Estimated by a model fitted to DFT

compound; functional; remark; work of separation [J/m²]
hexagonal Sc5Ge3(0001)/hexagonal LiPd(0001) interface; estimated r²SCAN+rVV10; -; 3.18
La(001)/quartz-type SiO2(0001) interface; estimated r²SCAN+rVV10; this method failed a lab check: a work of adhesion's change between two substrates; 0.31
I4/mcm Mo5Si3(101) on I4/mcm Mo5Ge3(101); estimated r²SCAN+rVV10; -; 4.62
bcc Nb(100)/rhombohedral GeTe(11-20) interface; estimated r²SCAN+rVV10; this method failed a lab check: work of separation; 3.2
hexagonal TiSe(10-10)/rock-salt TmN(100) interface; estimated r²SCAN+rVV10; this method failed a lab check: work of separation; 0.77
cubic AcH2(111)/orthorhombic TiGe2(010) interface; estimated r²SCAN+rVV10; -; 1.57
bcc Mo(110)/cubic ScNiBi(110) interface; estimated r²SCAN+rVV10; this method failed a lab check: work of separation; 3.45
CsCl-type ThTe(110)/L21 Co2FeSi(100) interface; estimated r²SCAN+rVV10; -; 2.95
trigonal ZrTe2(0001)/orthorhombic Pd3Te2(021) interface; estimated r²SCAN+rVV10; -; 0.72
cubic GaP(111)B/hexagonal SrAgP(0001) interface; estimated r²SCAN+rVV10; -; 1.52
β-BaCu4S3(010)/rhombohedral RbLuS2(0001) interface; estimated r²SCAN+rVV10; -; 0.86
fcc Cu(110)/monoclinic Ta2Se3(10-1) interface; estimated r²SCAN+rVV10; -; 1.27
Al3Sc(111)/MoSi2(101) interface; estimated r²SCAN+rVV10; this method has passed no lab check, and failed one on pairs that react; 2.76
cubic PbTiO3(100)/orthorhombic SiS2(110) interface; estimated r²SCAN+rVV10; -; 0.37
cubic HoTl(100)/cubic Nb3Pt(111) interface; estimated r²SCAN+rVV10; -; 3.63
cubic K2PdCl6(110)/tetragonal AlInP2(112) [zincblende (110)] interface; estimated r²SCAN+rVV10; -; 0.64
P63/mmc C(0001) on P-4m2 AlInAs2(112) [zincblende (110)]; estimated r²SCAN+rVV10; this method failed a lab check: work of separation; 0.26
orthorhombic Cr3C2(001)/hexagonal MnSb(10-10) interface; estimated r²SCAN+rVV10; -; 2.74
hexagonal Y5Ge3(0001)/cubic SrCl2(111) interface; estimated r²SCAN+rVV10; this method failed a lab check: work of separation; 0.81
Pm-3m ZrRh3(100) on Pnnm InS(100); estimated r²SCAN+rVV10; this method failed a lab check: work of separation; 2.38
P-31m Ta2N(0001) on Pm-3m TiIr3(111); estimated r²SCAN+rVV10; -; 6.17
P21/c MoO2(100) on P63/mmc Be(0001); estimated r²SCAN+rVV10; -; 2.08
hexagonal Ni3N(11-21)/cubic CoGa(110) interface; estimated r²SCAN+rVV10; -; 3.36
La(001)/WSi-terminated W5Si3(110) interface; estimated r²SCAN+rVV10; this method has passed no lab check, and failed one on pairs that react; 3.02
Fm-3m YSe(100) on P-4m2 InGaAs2(100) [zincblende (110)]; estimated r²SCAN+rVV10; this method failed a lab check: work of separation; 1.12
P63/mmc Lu(10-11) on Fd-3m LaRh2(111); estimated r²SCAN+rVV10; -; 3.1
cubic NbN(100)/hexagonal WN(0001) interface; estimated r²SCAN+rVV10; -; 4.35
cubic ScN(100)/β-BeO2H2(001) interface; estimated r²SCAN+rVV10; -; 0.79
cubic Ir(100)/cubic PtP2(100) interface; estimated r²SCAN+rVV10; this method failed a lab check: work of separation; 3.89
hexagonal Zr3Al3C5(0001)/orthorhombic Y3Ge5(001) interface; estimated r²SCAN+rVV10; -; 2.16
monoclinic Hf2Te(001)/C49 ZrSi2(010) interface; estimated r²SCAN+rVV10; -; 2.27
Pm-3m VIr3(100) on P213 CoSi(100); estimated r²SCAN+rVV10; -; 5.01